Estimated by a model fitted to DFT

According to ML-HSE06 hybrid DFT, a defect pair of a lithium atom occupying a hafnium lattice site and a tantalum atom occupying a hafnium lattice site (Li_{Hf}–Ta_{Hf}) in HfO2 (Pca2_1) has a binding energy (positive if they attract) (Li_Hf(-3) + Ta_Hf(0) → Li_Hf–Ta_Hf(-3)) of 0.22 eV.
At the surrogate HSE06 hybrid DFT level, B on Zr's site next to Ge on Zr's site in monoclinic ZrO2 (P21/c) (remark: shallow levels aren't counted) shows a transition level above valence band (+2/+1) of 0.51 eV.
According to surrogate r2SCAN meta-GGA, Co migration by the interstitial mechanism in Sc2O3 (Ia-3) (bixbyite, charge +3) has a migration barrier of 1.88 eV.
According to ML-HSE06 hybrid DFT, a defect pair of an arsenic atom occupying a silicon lattice site and a phosphorus atom occupying an oxygen lattice site (As_{Si}–P_{O}) in α-quartz O2Si (remark: shallow levels aren't counted) has a transition level above valence band (0/-2) of 5.93 eV.
According to surrogate HSE06 hybrid DFT, a defect pair of a titanium atom occupying an aluminum lattice site and interstitial hydrogen (Ti_{Al}–H_{i}) in wurtzite AlN (remark: shallow levels aren't counted) has a transition level above valence band (0/-1) of 4.36 eV.
According to ML-predicted HSE06 hybrid DFT, Al on O's site next to Be on Al's site in θ-Al2O3 (C2/m) has a binding energy (positive if they attract) (between neutral defects) of 4.71 eV.
According to estimated HSE06 hybrid DFT, a defect pair of a bismuth atom occupying a carbon lattice site and a missing carbon atom (Bi_{C}–v_{C}) in 4H-CSi has a binding energy (positive if they attract) (Fermi level at the conduction band's bottom) of 2.4 eV.
According to ML-estimated r2SCAN meta-GGA, interstitial germanium diffusion in rutile O2Ti (charge state +2) has a migration barrier of 0.85 eV.
According to surrogate HSE06 hybrid DFT, interstitial arsenic diffusion in tetragonal OSn (charge state +3) has a migration barrier of 1.16 eV.
At the ML-HSE06 hybrid DFT level, a defect pair of a fluorine atom occupying a nitrogen lattice site and interstitial carbon (F_{N}–C_{i}) in wurtzite GaN shows a binding energy (positive if they attract) (Fermi level at the valence band's top) of -1.94 eV.
At the ML-estimated HSE06 hybrid DFT level, Mg on Ge's site next to Sn on Ge's site in zinc-blende SiGe (F-43m) (an ordered alloy) shows a binding energy (positive if they attract) (Fermi level at mid-gap) of 0.01 eV.
According to ML-HSE06 hybrid DFT, a defect pair of interstitial fluorine and an oxygen self-interstitial (F_{i}–O_{i}) in HfO4Zr (Pc) (ordered alloy structure) has a binding energy (positive if they attract) (F_i(-1) + O_i(0) → F_i–O_i(-1)) of 0.42 eV.